Machine-learning estimates, not calculations

At the surrogate r2SCAN+rVV10 level, a rutile-type iridium oxide (110)/tetragonal Nb3Si2(100) junction shows an ideal work of separation of 4.41 J/m2.

According to surrogate r2SCAN+rVV10, the Cu3Au(111)/niobium pentoxide (111) (B-type pentoxide structure) interface (remark: this method failed a lab check: a work of adhesion's change between two substrates) has an ideal work of separation of 0.89 J/m2.

According to surrogate r2SCAN+rVV10, a rhombohedral Ca2AsI(10-14)/cubic sodium fluoride (100) junction has an ideal work of separation of 0.53 J/m2.

According to surrogate r2SCAN+rVV10, Pnma SrZrO3(010) on I-4 ZnGa2Te4(001) has an ideal work of separation of 1.15 J/m2.

At the surrogate r2SCAN+rVV10 level, Fm-3m Rh(111) on I4/mcm W5Si3(110) shows an ideal work of separation of 5.14 J/m2.

According to surrogate r2SCAN+rVV10, P6/mmm LaZn5(0001) on C2/m NbTe2(20-1) has an ideal work of separation of 1.16 J/m2.

According to surrogate r2SCAN+rVV10, a cubic LaPt2(110)/B2 thorium monotelluride (110) junction has an ideal work of separation of 2.72 J/m2.

At the surrogate r2SCAN+rVV10 level, an orthorhombic Sr2Sn(001)/orthorhombic rhodium(III) oxide (100) junction shows an ideal work of separation of 2.63 J/m2.